formula & symmetry & case & theory & remark & result \\
\hline
Mg2Zn7HgTe10 & I422 & - & ML-r2SCAN+rVV10 & - & conduction-band effective mass 0.15 m_e \\
CaGe3Se4 & Pmn2_1 & - & ML-r2SCAN+rVV10 & - & predicted VBM–CBM gap 1.0 eV \\
Sr6Ag5Ge10O4 & Imm2 & - & ML-r²SCAN & - & shear modulus 33 GPa \\
Ba3Sc2(PO4)4 & P2_1/c & - & ML-HSE06 & - & high-frequency dielectric constant ε_∞ 2.8 \\
GaP & P6_3mc & S_{P} center & ML-HSE06 & further charges may be stable & E(+1/0) - E_VBM 2.2 eV \\
CrNbSe5 & P2_1/m & - & ML-r2SCAN+rVV10 & - & isotope-pure κ_ph at T = 300 K, averaged over directions (BTE, r2SCAN) 4 W m-1 K-1 \\
amorphous SiO2/HfO2 interface modified by an oxide layer of 50 at.% Po and 50 at.% Zr on a cation basis & - & - & ML-r²SCAN & a learned potential made the glass; this method failed a lab check; the HfO2 is largely crystalline & V_t shift -0.68 V \\
AcP5 & P21/m & - & ML-r²SCAN & - & conduction-band effective mass 0.5 m_e \\
BaTa2S6 & P2_1/c & neutral V_{Ta} center, Ta-rich chemical potentials & ML-r²SCAN & - & E_f 5.9 eV \\
La2W3S12(010) surface & C2/c & - & ML-r²SCAN & - & IP 6.3 eV \\
Zr4CuPt4Rh3 & C2/m & - & ML-r²SCAN & - & predicted VBM–CBM gap 0.0 eV \\
LiSrBiMoO6 & Pna2_1 & - & ML-HSE06 & - & high-frequency dielectric constant ε_∞ 3.6 \\